| Formula | Space group | Case | Functional | Median mean free path Λ of thermal energy carriers [nm] |
|---|---|---|---|---|
| Si16BC14N | P-42m | at 300 K | ML-r²SCAN | 478 |
| trigonal barium beryllium telluride BaBe2Te3 | P-3m1 | at a temperature of 300 K | ML-r²SCAN+rVV10 | 13.3 |
| orthorhombic Li2CsFrTeS | Imm2 | at a temperature of 300 K | ML-r²SCAN+rVV10 | 11.2 |
| Zr7NbO16 | P1 | at 300 K | ML-r²SCAN+U | 33.5 |
| GeAs2S6 | R3 | at 300 K | ML-r²SCAN+rVV10 | 48 |
| orthorhombic Sr4Te2SeS | Pmmn | at a temperature of 300 K | ML-r²SCAN+rVV10 | 28.7 |
| tetragonal Hf2Nd2O5Se2 | I4/mmm | at a temperature of 300 K | ML-r²SCAN+rVV10 | 41 |
| tetragonal La2EuO4I | P4/mmm | at a temperature of 300 K | ML-r²SCAN | 14.9 |
| monoclinic CsGeAsSe | P2_1 | at a temperature of 300 K | ML-r²SCAN+rVV10 | 7.6 |
| orthorhombic NaBiC2O6 | Pmc2_1 | at a temperature of 300 K | ML-r²SCAN | 8.0 |
| orthorhombic Sn2In2LiAgS8 | Imm2 | at a temperature of 300 K | ML-r²SCAN | 48 |
| orthorhombic lead lutetium copper selenide PbLuCuSe3 | Cmcm | at a temperature of 300 K | ML-r²SCAN+rVV10 | 4.1 |
| triclinic barium titanium zirconium oxide Ba3TiZr2O9 | P-1 | at a temperature of 300 K | ML-r²SCAN | 5.4 |
| monoclinic MgGeTe2 | Pm | at a temperature of 300 K | ML-r²SCAN+rVV10 | 16.9 |
| Mg2Yb(BO3)2Br | P21/m | at 300 K | ML-r²SCAN | 18.0 |
| Ba2Ho(LaO3)2Cl | P21/m | at 300 K | ML-r²SCAN | 13.5 |
| monoclinic europium scandium niobium oxide Eu3ScNb4O16 | Cc | at a temperature of 300 K | ML-r²SCAN | 23.0 |
| orthorhombic yttrium fluoride | Cmcm | at a temperature of 300 K | ML-r²SCAN | 13.0 |
| trigonal GaGeAsTe | P3m1 | at a temperature of 300 K | ML-r²SCAN+rVV10 | 88 |
| monoclinic C9H14O2 | P2_1 | at a temperature of 300 K | ML-r²SCAN | 11.3 |
| Ba3Zr2GeO9 | P-3m1 | at 300 K | ML-r²SCAN | 31.9 |
| NaTaWO6 | R3 | at 300 K | ML-r²SCAN | 14.2 |
| monoclinic copper magnesium indium telluride CuMgInTe3 | Cm | at a temperature of 300 K | ML-r²SCAN+rVV10 | 130 |
| cubic ordered ZnSe0.75S0.25 | P-43m | at a temperature of 300 K | ML-r²SCAN | 229 |